Compound & Theory & Remark & ΔV_th [V] \\
\hline
amorphous SiO2/HfO2 gate stack with 3.6×10¹⁴ cations/cm² in its BO_x dipole layer & ML-r²SCAN & a learned potential made the glass; this method failed a lab check; the HfO2 is largely crystalline & -0.140 \\